# Estimates from a network trained on simulations for known or invented materials (not calculations)

compound; theory; remark; result
a-Al0.7Sc0.3O1.29N0.14/1L WS2 interface; ML-r2SCAN with hybrid band edges; "a learned potential made the glass; this method failed a lab check"; electron barrier 2.04 eV
amorphous Ta2O5-ZrO2-SiO2 (molar ratio 39.9:54.5:5.6); ML-r2SCAN+rVV10; a learned potential made the glass; formation energy -3.25 eV/atom